{"formula": "junction between Sr₀.₅Pb₀.₅Zr₀.₅Sn₀.₅O₃ and SrHfO₃, coherently strained to (001)-oriented BaZrO₃", "xc": "an ML model of a dielectric-dependent hybrid with spin–orbit coupling", "remark": "this method failed a lab check", "CBO (SrHfO₃ − Sr₀.₅Pb₀.₅Zr₀.₅Sn₀.₅O₃) [eV]": 1.00}
{"formula": "Na₃La₂AcSe₆", "sg": "P-1", "xc": "ML-r2SCAN+rVV10", "predicted electronic band gap [eV]": 2.59}
{"formula": "Pb(110)/1L-antimonene", "xc": "ML-r2SCAN+rVV10 with HSE06 band edges", "remark": "this method failed a lab check", "φBn [eV]": 0.64}
{"formula": "amorphous Sc₀.₈B₀.₂O₁.₅/Si insulator-semiconductor interface", "xc": "ML-r2SCAN with hybrid band edges", "remark": "a learned potential made the glass; this method failed a lab check", "conduction-band offset ΔEc (Sc₀.₈B₀.₂O₁.₅ relative to Si) [eV]": 1.77}
{"formula": "Sc₄Ti₃Si", "sg": "Cmcm", "xc": "ML-r²SCAN", "predicted electronic band gap [eV]": 0.00}
{"formula": "melt-quenched amorphous boron phosphorus oxide (B₀.₅₅P₀.₄₅O₁.₉₅)", "xc": "ML-r2SCAN+rVV10", "remark": "a learned potential made the glass", "energy of formation from the elements [eV atom⁻¹]": -2.39}
{"formula": "ZnBRuS₂F₉(201) surface", "sg": "P4/mbm", "case": "from the bulk band edges", "xc": "ML-r2SCAN+rVV10", "E_vac − E_VBM [eV]": 7.12}
{"formula": "MgSiO₃", "sg": "R32", "xc": "ML-r²SCAN", "compression modulus [GPa]": 224}
{"formula": "CaSO₃(100) surface", "sg": "P2₁/c", "xc": "ML-r²SCAN", "E_surf [J m⁻²]": 0.39}
{"formula": "Zr₄AgC₂P", "sg": "P-6m2", "xc": "ML-r²SCAN", "compression modulus [GPa]": 145}
{"formula": "Er₂Te₅O₁₃", "sg": "P-1", "xc": "ML-r2SCAN+rVV10", "electron effective mass m* [m_e]": 1.52}
{"formula": "Im-3m Na(100) on I-42d SiO2(101)", "xc": "ML-r2SCAN+rVV10", "remark": "this method failed a lab check", "work of interfacial separation [J m⁻²]": 2.10}
{"formula": "CaAl₄O₇", "sg": "Pmn2₁", "case": "O-site Cl, in the growth that favours it most", "xc": "ML-r2SCAN with HSE06 band edges", "remark": "further charges may be stable", "formation energy for EF in the middle of the band gap [eV]": 0.02}
{"formula": "junction between β-Ga₂O₃ and β-Al₁.₂₅In₀.₅Ga₀.₂₅O₃, coherently strained to (010)-oriented β-Al₁.₂₅In₀.₂₅Ga₀.₅O₃", "xc": "an ML model of a dielectric-dependent hybrid with spin–orbit coupling", "remark": "this method failed a lab check", "CBO (β-Al₁.₂₅In₀.₅Ga₀.₂₅O₃ − β-Ga₂O₃) [eV]": 0.37}
{"formula": "TaFeCo₄", "sg": "P3m1", "xc": "ML-r²SCAN", "predicted electronic band gap [eV]": 0.00}
{"formula": "Tl₂As₅P₅", "sg": "I4₁md", "xc": "ML-HSE06", "predicted electronic band gap [eV]": 1.55}
{"formula": "monoclinic YTaO₄(001)/tetragonal LaOF(100) heterointerface", "xc": "ML-r2SCAN+rVV10 with HSE06 band edges", "VBO (YTaO₄ − LaOF) [eV]": -0.96}
{"formula": "ThGeTe3", "sg": "Pnma", "case": "(001) surface", "xc": "ML-r2SCAN+rVV10", "E_vac − E_VBM [eV]": 5.19}
{"formula": "CaAg₅", "sg": "P6/mmm", "case": "paired Ca-on-Ag and Ag-on-Ca antisites, charge: 0", "xc": "ML-r²SCAN", "formation energy of a close antisite pair [eV]": 1.54}
{"formula": "crystalline TiVC₂ electrode on amorphous Al₂O₃, with 2 interfacial O atoms per nm²", "xc": "ML-r²SCAN", "remark": "a learned potential made the glass", "unrelaxed Wad [J m⁻²]": 2.22}
{"formula": "Ba₃NF₃", "sg": "P2₁/m", "case": "Ba-site Sr", "xc": "ML-r2SCAN with HSE06 band edges", "remark": "further charges may be stable", "E(+/0) - E_VBM [eV]": 0.31}
{"formula": "Ti₂IrGa₃", "sg": "P6₃/mmc", "xc": "ML-r²SCAN", "compression modulus [GPa]": 156}
{"formula": "MgSnTaS₆(0001) surface", "sg": "P312", "xc": "ML-r²SCAN", "work function φ [eV]": 6.71}
{"formula": "Li₂BeZrO₄", "sg": "P3m1", "xc": "ML-GW (G0W0@r2SCAN)", "predicted electronic band gap [eV]": 6.28}